ML-r2SCAN gives Li2BeSiSe2S2 (space group Fmm2) an electronic dielectric constant of 4.72. ML-r2SCANh predicts that Rh6CaPb(NiO3)6 (space group No. 148) has an electronic dielectric constant of 6.61. ML-HSE06 predicts that RaCuFeF7 (space group C2) has an electronic dielectric constant of 2.47. ML-HSE06 predicts that Ac2AsPO8 (space group No. 146) has an electronic dielectric constant of 3.07. ML-HSE06 predicts that Ba2Sr7As4O19 (space group No. 63) has an electronic dielectric constant of 3.24. ML-r2SCAN and r2SCAN+rVV10 predicts that K4Tc3Te2S6 (space group No. 4) has an electronic dielectric constant of 6.83. ML-r2SCAN predicts that Mg4SiAg8Ge3Te12O4 (space group No. 2) has a clamped-ion permittivity ε∞ computed with the r2SCAN functional of 8.6. ML-HSE06 predicts that Ac3AlS6 (space group No. 15) has an electronic dielectric constant of 5.09. ML-HSE06 predicts that CaMgSb2F10 (space group C2/c) has an electronic dielectric constant of 2.41. ML-r2SCAN predicts that Pa2O5 (space group C2221) has a clamped-ion permittivity ε∞ computed with the r2SCAN functional of 5.31. ML-r2SCAN predicts that LiClO4·H2O (space group No. 15) has an electronic dielectric constant of 2.27. ML-HSE06 gives ordered CsSe1.5S0.5 (space group No. 14) an electronic dielectric constant of 3.95. ML-HSE06 predicts that Li2HfTeO6 (space group No. 146) has an electronic dielectric constant of 3.69. ML-HSE06 predicts that Mg2HgTeSe2 (space group No. 36) has an electronic dielectric constant of 5.67. ML-r2SCAN predicts that Ag4ZrS4 (space group P1) has a clamped-ion permittivity ε∞ computed with the r2SCAN functional of 7.16. ML-r2SCAN gives La5CrSi2O13 (space group No. 6) a clamped-ion permittivity ε∞ computed with the r2SCAN functional of 3.90.